Approximate values from a learned model for known or invented materials (not first-principles results)

ML-r2SCAN run on tetragonal Ca2Ge2Pd4Pt in I4/mmm, no. 139 finished: DOS at the Fermi level = 0.413 per eV per atom
ML-r2SCAN+rVV10 with HSE06 band edges run on fcc lead(110) contact to orthorhombic palladium diselenide (001) (remark: this method failed a lab check) finished: Schottky barrier height for holes = 0.38 eV